1. CsSc(SeO3)2 in P63mc: ML-DFT (r2SCAN) constant-volume specific heat (Cv, 298 K) 0.451 J/g·K
2. Mg2ZrBr3 in Cmc21: ML-DFT (r2SCAN) constant-volume specific heat (Cv, 298 K) 0.381 J/g·K
3. MnGe3Te4 in R3m: ML-r²SCAN+rVV10 constant-volume specific heat (Cv, 298 K) 0.247 J/g·K
4. La3Ta2C6 in I4/mmm: ML-DFT (r2SCAN) constant-volume specific heat (Cv, 298 K) 0.249 J/g·K